# Surrogate-model predictions for materials that may not exist

We ran ML-r2SCAN+rVV10 on melt-quenched amorphous silicon boron calcium oxynitride (Si0.62B0.29Ca0.09O0.122N1.096) (remark: a learned potential made the glass) and found that its elastic modulus (E) is 193 GPa.